Estimates for ideal, clean interfaces

CuPd(110) in contact with Ta-terminated Ta2AlC(0001) (211 MAX type)
functional: surrogate r²SCAN+rVV10
remark: this method has passed no lab check, and failed one on pairs that react
work of separation (WoS): 4.82 J/m^2

Pm-3n Mo3Ge(110) on I41/amd CaCrO4(101)
functional: surrogate r²SCAN+rVV10
remark: this method failed a lab check: work of separation
work of interfacial separation: 2.33 J/m^2

P4/nmm ThOTe(001) on Pmna PdP2O6(010)
functional: surrogate r²SCAN+rVV10
work of interfacial separation: 0.36 J/m^2

Be(0001) deposited on Mo5Ge3(110)
functional: surrogate r²SCAN+rVV10
work of interfacial separation: 3.8 J/m^2

SrTl(110) deposited on TaSi2(10-10)
functional: surrogate r²SCAN+rVV10
work of interfacial separation: 1.91 J/m^2

La(111) on HfO2(101) (tetragonal zirconia structure)
functional: surrogate r²SCAN+rVV10
remark: this method failed a lab check: a work of adhesion's change between two substrates
work of separation (WoS): 1.45 J/m^2

R3m BaTiO3(11-20) on Pna21 BiInO3(100)
functional: surrogate r²SCAN+rVV10
work of interfacial separation: 2.34 J/m^2

Hf(0001) deposited on SnF3(111)
functional: surrogate r²SCAN+rVV10
remark: this method failed a lab check: work of separation
work of interfacial separation: 2.38 J/m^2

Fd-3m PrMg2(111) on Fd-3m LaRh2(111)
functional: surrogate r²SCAN+rVV10
work of interfacial separation: 2.39 J/m^2

Cmcm KCuO2(010) on Pmc21 AlInN2(010) [wurtzite (10-10)]
functional: surrogate r²SCAN+rVV10
work of interfacial separation: 0.53 J/m^2

P2/c ScNbO4(110) on I4/mmm Ba2ZrS4(001)
functional: surrogate r²SCAN+rVV10
work of interfacial separation: 0.81 J/m^2

I4/mcm CoSn2(101) on R-3m AgScO2(01-12)
functional: surrogate r²SCAN+rVV10
remark: this method failed a lab check: work of separation
work of interfacial separation: 0.77 J/m^2

TaB2(10-12) deposited on TiSi(001)
functional: surrogate r²SCAN+rVV10
work of interfacial separation: 4.43 J/m^2

Fd-3m YNi2(111) on Fm-3m La(111)
functional: surrogate r²SCAN+rVV10
work of interfacial separation: 2.47 J/m^2

BaWO4(001) deposited on LaCuO2(01-12)
functional: surrogate r²SCAN+rVV10
work of interfacial separation: 0.68 J/m^2

Pnma NiGe(001) on I-42m Zr3GeO8(001)
functional: surrogate r²SCAN+rVV10
remark: this method failed a lab check: work of separation
work of interfacial separation: 0.9 J/m^2